# Estimates from a network trained on simulations for materials that may not exist

Crystal  Space group  Case  Functional  Remark  Defect formation energy at the valence band maximum (q = +1) [eV]
Zn2SeS  Cm, #8  fluorine-on-selenium substitution, in the growth environment that most promotes this defect  ML-r²SCAN with HSE06 band edges  further charges may be stable  -0.30
CaGaTaO5  C2/c, #15  hydrogen interstitial, in the growth environment that most promotes this defect  ML-r²SCAN with HSE06 band edges  further charges may be stable  -2.43
BaGeTeO6  P-6c2, #188  nitrogen-on-oxygen substitution, in the growth environment that most promotes this defect  ML-r²SCAN with HSE06 band edges  further charges may be stable  2.86
HfNI  P4/nmm, #129  oxygen-on-nitrogen substitution, in the growth environment that most promotes this defect  ML-r²SCAN+rVV10 with HSE06 band edges  further charges may be stable  -2.03
ZnGa3ON3  P1, #1  hydrogen interstitial, in the growth environment that most promotes this defect  ML-r²SCAN with HSE06 band edges  further charges may be stable  -0.41
FrAuSe  Cmcm  Au vacancy, in the growth that favours it most  ML-r²SCAN+rVV10 with HSE06 band edges  further charges may be stable  0.88
SrGaTaO5  C2/c  Pd on Ta's site, in the growth that favours it most  ML-r²SCAN with HSE06 band edges  further charges may be stable  1.16
Bi2OS2  Ibam  interstitial H, in the growth that favours it most  ML-r²SCAN with HSE06 band edges  further charges may be stable  -0.38
SrAl2O4  P21/c  Ca on Sr's site, in the growth that favours it most  ML-r²SCAN with HSE06 band edges  further charges may be stable  -0.67
MgHf2S5  P-1  Mg vacancy, in the growth that favours it most  ML-r²SCAN with HSE06 band edges  further charges may be stable  1.45
Ca2CuZn2P3  P6_3/mmc, #194  hydrogen interstitial, in the growth environment that most promotes this defect  ML-r²SCAN with HSE06 band edges  further charges may be stable  1.67
Hg2CdMoO6  Fm-3m, #225  tellurium-on-molybdenum substitution, in the growth environment that most promotes this defect  ML-r²SCAN with HSE06 band edges  further charges may be stable  -0.16
Mg6GeO8  Fm-3m, #225  chlorine-on-oxygen substitution, in the growth environment that most promotes this defect  ML-r²SCAN with HSE06 band edges  further charges may be stable  -1.29
BaMg2As2  P-3m1, #164  scandium-on-barium substitution, in the growth environment that most promotes this defect  ML-r²SCAN+rVV10 with HSE06 band edges  further charges may be stable  -0.09
CaMg3Te4  I-42m, #121  hydrogen interstitial, in the growth environment that most promotes this defect  ML-r²SCAN+rVV10 with HSE06 band edges  further charges may be stable  0.42
BaIn2O4  P21/c  La on Ba's site, in the growth that favours it most  ML-r²SCAN with HSE06 band edges  further charges may be stable  -2.55
Ag2InAlSe4  I-4, #82  germanium-on-aluminum substitution, in the growth environment that most promotes this defect  ML-r²SCAN+rVV10 with HSE06 band edges  further charges may be stable  -0.43
Cd2ZnSe2S  Cmc2_1, #36  fluorine-on-selenium substitution, in the growth environment that most promotes this defect  ML-r²SCAN+rVV10 with HSE06 band edges  further charges may be stable  -0.28
SrGeF6  R-3, #148  fluorine vacancy, in the growth environment that most promotes this defect  ML-r²SCAN with HSE06 band edges  further charges may be stable  -3.76
Mg2TeSe  C2, #5  tellurium self-interstitial, in the growth environment that most promotes this defect  ML-r²SCAN with HSE06 band edges  further charges may be stable  1.33
Y3InO6  R-3, #148  scandium-on-indium substitution, in the growth environment that most promotes this defect  ML-r²SCAN with HSE06 band edges  further charges may be stable  -0.45
RaSi4O9  P-6c2, #188  silicon vacancy, in the growth environment that most promotes this defect  ML-r²SCAN with HSE06 band edges  further charges may be stable  4.37
Ca7ZnMo8O32  P1, #1  erbium-on-calcium substitution, in the growth environment that most promotes this defect  ML-r²SCAN with HSE06 band edges  further charges may be stable  -3.08
BaSi2O5  Pnma  Cl on O's site, in the growth that favours it most  ML-r²SCAN with HSE06 band edges  further charges may be stable  -2.34
Ca2Sn  Pnma, #62  dysprosium-on-calcium substitution, in the growth environment that most promotes this defect  ML-r²SCAN with HSE06 band edges  further charges may be stable  -0.09
Bi3O2S3  I4/mmm, #139  hydrogen interstitial, in the growth environment that most promotes this defect  ML-r²SCAN+rVV10 with HSE06 band edges  further charges may be stable  0.47
alpha-Li2O  -  rhodium-on-lithium substitution, in the growth environment that most promotes this defect  ML-r²SCAN with HSE06 band edges  further charges may be stable  -0.30
BaCa5Te6  C2/m  Li on Ca's site, in the growth that favours it most  ML-r²SCAN+rVV10 with HSE06 band edges  further charges may be stable  1.39
K3NbSe4  Pnma, #62  bromine-on-selenium substitution, in the growth environment that most promotes this defect  ML-r²SCAN+rVV10 with HSE06 band edges  further charges may be stable  -0.27
Ca2SiS4  Pnma, #62  aluminum-on-silicon substitution, in the growth environment that most promotes this defect  ML-r²SCAN with HSE06 band edges  further charges may be stable  0.93
AuPS4  P-1, #2  lutetium-on-gold substitution, in the growth environment that most promotes this defect  ML-r²SCAN+rVV10 with HSE06 band edges  further charges may be stable  1.33
Mg3In2Se6  Cc, #9  arsenic-on-selenium substitution, in the growth environment that most promotes this defect  ML-r²SCAN with HSE06 band edges  further charges may be stable  0.88